Estimated by a model fitted to DFT

formula	theory	remark	work of separation (WoS) [J/m^2]
tetragonal Hf3Ge2(110)/orthorhombic GeS(001) interface	surrogate r²SCAN+rVV10	this method failed a lab check: work of separation	2.5
monoclinic Nb6C5(11-1)/cubic ZrB12(111) interface	surrogate r²SCAN+rVV10	-	4.1
tetragonal InGaAs2(100) [zincblende (110)]/orthorhombic Y3TaO7(100) interface	surrogate r²SCAN+rVV10	-	0.9
tetragonal Pt2Si(112)/orthorhombic LaGaO3(100) interface	surrogate r²SCAN+rVV10	this method failed a lab check: work of separation	1.6
β-MoTe2(001)/hexagonal Ti(10-10) interface	surrogate r²SCAN+rVV10	-	2
Fm-3m Al(100) on Fm-3m KF(100)	surrogate r²SCAN+rVV10	this method failed a lab check: work of separation	0.4
cubic Laves phase YPt2(111)/monoclinic ZnSiO3(100) interface	surrogate r²SCAN+rVV10	this method failed a lab check: work of separation	3.3
Pnnm InS(010) on P21/m PbTi3O7(101)	surrogate r²SCAN+rVV10	-	0.9
orthorhombic Cu3Sn(100)/orthorhombic Hf3AlN(021) interface	surrogate r²SCAN+rVV10	-	3.2
P4/nmm ZrS(001) on P4/mmm K2PdCl4(201)	surrogate r²SCAN+rVV10	this method failed a lab check: work of separation	0.5
orthorhombic As2O5(100)/cubic AlSb(100) interface	surrogate r²SCAN+rVV10	-	2.8
L12 VRh3(100)/tetragonal Ba3SiO5(001) interface	surrogate r²SCAN+rVV10	this method failed a lab check: work of separation	1.6